## FrCsMn2O4F4 [I4/mmm]
ML-r2SCAN results
estimated least direct gap: 1.35 eV

## ZrPdInSc [Pmmm]
ML-r2SCAN results
daylight through a 10 nm film: 34.8 %

## MgIn2NiO9 [Cm]
ML-r2SCAN+rVV10 results
distance to the next valence band of its spin: 0.132 eV

## BaHg6 [Pnma]
ML-r2SCAN results
least unscreened plasma energy over polarisations: 2.87 eV